Surrogate-model predictions

Calculations on a nearest-neighbor pair of substitutional nickel on the aluminum sublattice and a C_Al substitution in alpha-Al2O3 in R-3c with ML-estimated HSE06 yield an energy gain upon C_Al(-1) + Ni_Al(-1) → C_Al–Ni_Al(-2) of 0.67 eV.